Crystal; Space group; System; Functional; Remark; Result
melt-quenched amorphous lanthanum titanium zirconium oxide (Ti/(La+Ti+Zr) = 0.25, Zr/(La+Ti+Zr) = 0.21); -; -; ML-r2SCAN; a learned potential made the glass; static dielectric constant 24.5
RaO; Fm-3m; interstitial Ra; ML-r2SCAN with HSE06 band edges; further charges may be stable; transition level above valence band (+1/0) 3.08 eV
TiMn2; P63/mmc; -; ML-r2SCAN; -; estimated band gap 0.00 eV
Ba7ThPa3In3S21; P2_1, no. 4; -; ML-r2SCAN; -; hole mass 2.92 m_e
ZnInGaO4; R3m, no. 160; neutral In vacancy, In-rich chemical potentials; ML-r2SCAN; -; formation energy 9.34 eV
CdSeO3(H2O) homobilayer; -; -; ML-r2SCAN+rVV10; this method failed a lab check; work of separation 0.256 J/m²
ZrPO4F; C2/m, no. 12; -; ML-r2SCAN; -; electronic permittivity 3.14
melt-quenched amorphous S-As-Si (18 at.% As and 14 at.% Si, balance S); -; -; ML-r2SCAN+D3; a learned potential made the glass; estimated gap without tail states 2.48 eV
Li3Ta2VO6; Cmcm; -; ML-r2SCAN; -; estimated band gap 1.56 eV
palladium(001)/X2 oxyorthosilicate-structured yttrium orthosilicate (−111); -; -; ML-r2SCAN+rVV10; this method failed a lab check; work of separation 1.26 J/m²
junction between Sr0.5Pb0.5Hf0.75Ge0.25O3 and silver tantalate (substrate: NdScO3(001)); -; -; an ML model of a dielectric-dependent hybrid + SOC; this method failed a lab check; hole barrier from the first layer into the second 0.22 eV
Ti3IrSe8 homobilayer; -; -; ML-r2SCAN+rVV10; this method failed a lab check; work of separation 0.353 J/m²
Cs2SiP2; Ibam, no. 72; -; ML-r2SCAN+rVV10; -; electron effective mass 0.85 m_e
Na4SrCaZnNiF12; Cm, no. 8; -; ML-HSE06; -; estimated band gap 6.37 eV
Im-3m iron(100) on top of Cmc2_1 potassium trisulfide (100); -; -; ML-r2SCAN+rVV10 with HSE06 band edges; this method failed a lab check; electron barrier 1.66 eV
Rb2CsYF6; P21/c; -; ML-r2SCAN; -; electronic permittivity 2.03